These calculated values have been blurred a little, so none is exact.

With approximate r2SCAN+rVV10 with HSE06 band edges, the electron barrier from the lower sheet into the upper for BN on MoTe2 is 3.05 eV.
Applied to a Σ27(115) grain boundary in Ir with P at interstitial site 1 and H at interstitial site 3, approximate r²SCAN gives the segregation energy per defect as -1.50 eV.
Approximate HSE06 predicts the migration barrier (in all three dimensions) for Pt migration by the interstitial mechanism in InP (F-43m, zinc-blende, charge +1, unpaired electrons: 1) to be about 0.9 eV.
Property: conduction offset (film less substrate); system: the cubic Rb2S (110)/cubic Si (110) heterointerface; approximate r2SCAN+rVV10 with HSE06 band edges value: about 0.41 eV.
For reference, the approximate r²SCAN valence band offset (Al0.25Ga0.75As less GaAs) for the Al0.25Ga0.75As/GaAs(001) interface is 0.0 eV.
The approximate r2SCAN+rVV10 with HSE06 band edges conduction offset (film less substrate) for the tetragonal HgCdTe2 (112) [zincblende (110)]/cubic BeSe (110) heterointerface is about -1.9 eV.
Here the segregation energy per defect for the Rh Σ11(332) grain boundary with C at interstitial site 1 is given by approximate HSE06 (Ansatz, on a learned potential's structure, coarse mesh) as about 0.20 eV.
The entry for Au-vacancy-assisted migration of Au-site Pt in Au records the approximate r²SCAN activation energy of diffusion as about 1.4 eV.
For P-6m2 TaN(10-11) on Pnma PbCl2(001) (remark: this method failed a lab check: work of separation), the work of separation expected from approximate r2SCAN+rVV10 is 2.04 J/m².
